Provenance: each value below was estimated by a machine-learned model emulating the named method, and none was calculated or measured. Some random noise has been added.

Surrogate r2SCAN meta-GGA interface segregation energy for substitutional P at the interface between RhSi and Ge(100) (remark: an idealized interface): -1.53 eV.
Surrogate r2SCAN meta-GGA interfacial dopant segregation energy for Ga at a site normally held by Ge in the interfacial region of RhSi (FeSi type)/Ge(100) (remark: an idealized interface): about -0.73 eV.
Turning to an interstitial Ni atom placed at the Cu-on-Si(110) interface (remark: an idealized interface), the surrogate r2SCAN meta-GGA interfacial segregation energy (energy at the preferred interface site, taking the semiconductor interior as zero) amounts to -1.2 eV.
With exchange and correlation described by surrogate r2SCAN meta-GGA, the segregation energy (negative when the best interface site is more stable than a site inside the semiconductor) for Ge substituting for Si at the interface of Si(100) with an overlayer of VN (remark: an idealized interface) is -0.39 eV.
Going by surrogate r2SCAN meta-GGA, the segregation energy (energy change on moving the dopant from inside the semiconductor to its most stable interface site) for interstitial W sitting between the NiSi film and the Ge(111) surface (remark: an idealized interface) should be -2.7 eV.
Surrogate r2SCAN meta-GGA segregation energy (dopant energy at the best interface site minus that inside the semiconductor) for the Ga/SiGe(110) interface with the Ta_i defect (remark: an idealized interface): about -3.3 eV.
Surrogate r2SCAN meta-GGA | the Sc_i defect at the interface of ZrRh3 on Si(100) (remark: an idealized interface) | dopant segregation energy | -3.2 eV
For an interface between a-Hf0.7Ga0.3O1.85 and SiGe3(001) containing a single N interstitial (remark: an idealized interface; a learned potential made the glass), the surrogate r2SCAN meta-GGA best-site segregation energy (interface minus semiconductor interior) is -2.11 eV.
Next is one Sc atom in an interstitial position at the boundary between Ge(100) and a film of CoSi (remark: an idealized interface), where surrogate r2SCAN meta-GGA puts the dopant segregation energy (positive if the dopant prefers the semiconductor interior to every interface site) at about -2.75 eV.
What does surrogate r2SCAN meta-GGA give for the best-site segregation energy (interface minus semiconductor interior) of one O atom in an interstitial position at the interface of CaBi2 on SiGe(100) (remark: an idealized interface)? -2.1 eV.
In the surrogate r2SCAN meta-GGA description of Sb at a site normally held by Si placed at the Ni2Si-on-SiGe(100) interface (remark: an idealized interface), the bulk-to-interface segregation energy is -0.8 eV.
Surrogate r2SCAN meta-GGA | substitutional Ga on the Si site in the interfacial region of Bi (arsenic type)/Si(100) (remark: an idealized interface) | segregation energy (best interface site versus semiconductor bulk, negative values favour pile-up) | -0.8 eV
The surrogate r2SCAN meta-GGA functional places the dopant segregation energy (best interface site relative to the semiconductor interior, negative if the interface is preferred) for one H atom in an interstitial position at the buried interface of Pd2Ge-covered Si(111) (remark: an idealized interface) at -0.3 eV.
